compound; space group; method; electron mass (in the ab plane) [m_e]
In2IrNiO6; R3; ML-r²SCAN; 4
H4NO4Tc; I41/a; ML-r²SCAN+rVV10; 3
O24Ru4Sr11; I41/a; ML-r²SCAN; 12
AlGeHSr; P3m1; ML-r²SCAN; 0.29
BaCs2Nb2O7; I4/mmm; ML-r²SCAN; 0.3
CaN4WZn2; I-42m; ML-r²SCAN; 0.6
CeLi2NP; I4/mcm; ML-r²SCAN; 8
Ag3Na2P2Rb; R-3m; ML-r²SCAN+rVV10; 0.16
As2CdMgRb2; P-4m2; ML-r²SCAN+rVV10; 0.12
BaBi2In2O7; P42/mnm; ML-r²SCAN; 0.6
CeCu2LaO4; P-3m1; ML-r²SCAN; 1.6